# Properties predicted by machine learning (not first-principles results)

Within ML-r²SCAN, CaSnB (Imm2) is found to have an E$_{form}$ of -0.3 eV atom⁻¹.
tetragonal LiY$_{2}$ (I4/mmm, tetragonal) was studied in ML-r²SCAN, where its E$_{form}$ equals 0.1 eV atom⁻¹.
trigonal MoCrN$_{2}$ (P$\bar{3}$m1, trigonal) was studied in ML-PBEsol, where its E$_{form}$ equals -0.6 eV atom⁻¹.
Within ML-r²SCAN, cubic Rh$_{5}$PtTe$_{8}$ (F$\bar{4}$3m, cubic) is found to have an E$_{form}$ of -0.4 eV atom⁻¹.